Machine-learning estimates, not calculations

- wurtzite AlN (P63mc), interstitial Fe next to interstitial O: ML-HSE06 E_bind for Feᵢ⁰ + Oᵢ²⁻ → (Feᵢ–Oᵢ)²⁻ (positive if bound) 0.53 eV
- LaAlO3 (R-3c), S migration by the interstitial mechanism, rhombohedral, charge -2: surrogate r2SCAN migration barrier 1.27 eV
- wurtzite gallium nitride, complex of a Li atom occupying a Ga lattice site and the Ga vacancy: surrogate HSE06 (remark: shallow levels aren't counted) (2−/−) level relative to the valence band maximum 1.89 eV
- diamond-cubic germanium (Fd3̄m), complex of a substitutional In impurity and a substitutional Pd impurity: surrogate HSE06 (remark: shallow levels aren't counted) (2−/−) level's depth below the conduction band minimum 0 eV
- α-quartz silica, complex of an Al atom occupying a Si lattice site and a Na atom occupying a Si lattice site: ML-estimated HSE06 E_bind for n-type limit, EF = Ec (positive if bound) -2.26 eV
- ordered Hf₀.₅Zr₀.₅O₂ (Pc), complex of a Fe atom occupying a Hf lattice site and the Hf vacancy, alloy with ordered site occupancy: surrogate HSE06 E_bind for Fermi level at the host's own trapped hole's level (positive if bound) 0.46 eV
- cubic diamond (carbon), complex of a substitutional P impurity and a substitutional Te impurity: estimated HSE06 E_bind for P_C⁰ + Te_C⁰ + e⁻ → (P_C–Te_C)⁻ (positive if bound) 1.72 eV
- silicon carbide (SiC) (F4̄3m), vacancy-assisted diffusion of substitutional S on C sites, 3C, 2- charge state: surrogate r2SCAN migration barrier 4.34 eV
- monoclinic HfO2 (P21/c), Be on Hf's site next to a vacancy of O: estimated HSE06 (remark: shallow levels aren't counted) (2−/−) level's depth below the conduction band minimum 0.65 eV
- magnesium oxide (MgO) (Fm3̄m), Ti diffusing interstitially, rock-salt, 3+ charge state: estimated r2SCAN migration barrier 1.76 eV
- monoclinic zirconia (P2₁/c), complex of a Lu atom occupying a Zr lattice site and antisite Zr on the O sublattice: ML-estimated HSE06 (remark: shallow levels aren't counted) (+/3+) level relative to the valence band maximum 3.28 eV
- alpha-SnO (P4/nmm), S on O's site next to interstitial Cu: ML-predicted HSE06 E_bind for n-type limit, EF = Ec (positive if bound) 0.15 eV
- cuprite cuprous oxide, complex of an Al atom occupying a Cu lattice site and a Sb atom occupying a Cu lattice site: ML-estimated HSE06 E_bind for EF = Ev + Eg/2 (positive if bound) 0.02 eV
- rutile SnO2 (P42/mnm), Hf on Sn's site next to a vacancy of O: ML-estimated HSE06 E_bind for neutral pair from neutral constituents (positive if bound) -0.3 eV
- zinc telluride (ZnTe) (F4̄3m), vacancy-assisted diffusion of substitutional Nb on Zn sites, zinc-blende, 1+ charge state: estimated r2SCAN migration barrier 1.54 eV
- beta-Si3N4 (P63/m), C on N's site next to interstitial Mn: ML-estimated HSE06 (remark: shallow levels aren't counted) (−/0) level relative to the valence band maximum 4.26 eV
- diamond cubic Si (Fd-3m), S on Si's site next to interstitial Cr: ML-estimated HSE06 E_bind for p-type limit, EF = Ev (positive if bound) -0.11 eV
- bixbyite yttrium oxide, complex of a C atom occupying an O lattice site and a Ge atom occupying an Y lattice site: surrogate HSE06 E_bind for C_O⁶⁺ + Ge_Y⁺ → (C_O–Ge_Y)⁷⁺ (positive if bound) -0.23 eV
- germanium dioxide (GeO₂) (P4₂/mnm), N diffusing interstitially, rutile, 3+ charge state: ML-predicted r2SCAN migration barrier 1.15 eV
- cubic indium phosphide (F4̄3m), complex of a F atom occupying a P lattice site and an I atom occupying a P lattice site: ML-predicted HSE06 E_bind for n-type limit, EF = Ec (positive if bound) 0.77 eV
- β-Ga2O3 (C2/m), Br on O's site next to interstitial H: ML-HSE06 E_bind for Br_O⁺ + Hᵢ⁺ + 2 e⁻ → (Br_O–Hᵢ)⁰ (positive if bound) -0.36 eV
- lithium tantalate (LiTaO₃) (R3c), Fe diffusing interstitially, rhombohedral, 1+ charge state: surrogate r2SCAN migration barrier 1.24 eV
- rutile TiO2 (P42/mnm), Be on Ti's site next to interstitial Ni: estimated HSE06 (remark: shallow levels aren't counted) (2+/3+) level relative to the valence band maximum 0.2 eV
- IGZO (InGaZnO₄) (P2/m), complex of an Ag atom occupying a Ga lattice site and a Mg atom occupying a Ga lattice site, alloy with ordered site occupancy: estimated HSE06 (remark: shallow levels aren't counted) (2−/−) level relative to the valence band maximum 1.29 eV